# ML estimates for real and hypothetical materials

ML-DFT-r2SCAN run on La2Ti14SiN7 [P-31m] finished: C13 = 84 GPa
ML-r2SCAN+U run on ZnCdNi14O24 [Im-3] finished: perceptual lightness L* = 60.8
ML-r2SCAN with HSE06 band edges run on GaB3N4 [P-43m], point defect N_Ga (remark: further charges may be stable) finished: (+1/0) charge transition level below the CBM = 2.91 eV
ML-DFT-r2SCAN run on Ca3Ni2Pd7 [P-4m2] finished: smallest principal plasma frequency = 2.45 eV
ML-r2SCAN and r2SCAN+rVV10 run on SrCa2As2 [P-3m1] finished: frequency of the highest polar LO mode = 251 cm^-1
ML-r2SCAN + SOC run on C4P5N9Zn [P21/c] finished: spin-orbit-induced spin splitting in the conduction band = 0.0 meV
ML-DFT-r2SCAN run on Y2Pt4Zn3Sn [P-4m2] finished: max. plasma freq. = 4.73 eV
ML-DFT-r2SCAN run on La2SbO5F [P2_1/c] finished: net spin moment = 0.000 Bohr magnetons per atom